Machine-learning estimates, not calculations

compound	method	W_sep [J/m2]
cubic Mo3Ga(100)/tetragonal Nb5Si3(100) stack	ML-estimated r2SCAN+rVV10	4.77